Estimates, from a fitted model

ML-estimated Debye temperature [K]
Pnma YSiCo2, 423
ZrLiTe3Ag, 171
BiSn, 144
NbNiN (Pnma, no. 62), 487
Lu₀.₉₅Yb₀.₀₅In₃, 174
HfAl₄C₄, 649
Hf₀.₃₂Nb₀.₆₈, 186
V₀.₈Mo₀.₂, 366
Er₄Ga₆Ni₃, 309
Zr₇Pt, 239
SrCu₂As₁.₆₅Sb₀.₃₅ (I4/mmm, no. 139), 227
Ti₂O₂GaSb, 331
ZrNaBi₂ (P4/nmm, no. 129), 159
YB₂C, 725
Re₄B₇, 705
CuRh₂Se₃.₈₇Te₀.₁₃, 195
LaP₁₂Rh₄, 512
PdFe6Ge6, 390
AlSn3Cl, 183
KEu(NiAs)4, 220
Zr₀.₆Nb₀.₄As₁.₅₈Se₀.₃₉, 368
LaRe2SiC, 327
Ni3Li2S, 396
Pbam Sr3Bi8Pt4, 143